compound & method & remark & electron barrier height [eV] \\
\hline
Nb$_{3}$Ga/ZnO(0001) stack & ML-r2SCAN with HSE06 band edges & this method failed a lab check & -0.59 \\
Nb$_{3}$Os/ZnO(0001) stack & ML-r2SCAN with HSE06 band edges & this method failed a lab check & -0.64 \\
Ta$_{2}$C/Cd$_{2}$SeTe(110) stack & ML-r2SCAN with HSE06 band edges & this method failed a lab check & -0.41 \\
PtBi/SiGe(001) stack & ML-r2SCAN with HSE06 band edges & this method failed a lab check & 0.83 \\
Zr$_{2}$Rh/BP(110) stack & ML-r2SCAN with HSE06 band edges & this method failed a lab check & 1.22 \\
Lu$_{3}$Si$_{5}$/diamond(110) stack & ML-r2SCAN with HSE06 band edges & this method failed a lab check & 4.30 \\
MoP/InAs(001) stack & ML-r2SCAN with HSE06 band edges & this method failed a lab check & -0.35 \\
Ti3Cu4 on ZnO(10-10) & ML-r2SCAN with HSE06 band edges & this method failed a lab check & -0.26 \\
AuIn$_{2}$/c-BN(001) stack & ML-r2SCAN with HSE06 band edges & this method failed a lab check & 3.13 \\
Zr$_{2}$Pd/GaAs(001) stack & ML-r2SCAN with HSE06 band edges & this method failed a lab check & 0.47 \\
HfMo$_{2}$/ZnO(10$\bar{1}$0) stack & ML-r2SCAN with HSE06 band edges & this method failed a lab check & -0.16 \\
Co2Si on Si(111), with segregated In & ML-r2SCAN with HSE06 band edges & this method failed a lab check & 0.51 \\
NiSi$_{2}$/c-BN(110) stack & ML-r2SCAN with HSE06 band edges & this method failed a lab check & 2.66 \\
MgY on BAs(110) & ML-r2SCAN with HSE06 band edges & this method failed a lab check & 1.51 \\
PtTe$_{2}$/F-terminated diamond(111) stack & ML-r2SCAN with HSE06 band edges & this method failed a lab check & 1.14 \\
YGa$_{2}$/H-terminated diamond(111) stack & ML-r2SCAN with HSE06 band edges & this method failed a lab check & 4.05 \\
ScPt/diamond(110) stack & ML-r2SCAN with HSE06 band edges & this method failed a lab check & 4.36 \\
RhSn/SiGe(001) stack & ML-r2SCAN with HSE06 band edges & this method failed a lab check & 0.78 \\
Ni$_{2}$P/Si(001) stack, with Sb segregation & ML-r2SCAN with HSE06 band edges & this method failed a lab check & 0.39 \\
ScCu/AlGaSb$_{2}$(110) stack & ML-r2SCAN with HSE06 band edges & this method failed a lab check & 0.23 \\
NbRh$_{3}$/6H-SiC(0001) stack & ML-r2SCAN with HSE06 band edges & this method failed a lab check & 1.54 \\
HfSn on Ge(001) & ML-r2SCAN with HSE06 band edges & this method failed a lab check & 0.48 \\
Cd/AlGaN$_{2}$(0001) stack & ML-r2SCAN with HSE06 band edges & this method failed a lab check & 1.44 \\
V$_{2}$AlC/ZnO(000$\bar{1}$) stack & ML-r2SCAN with HSE06 band edges & this method failed a lab check & -0.04 \\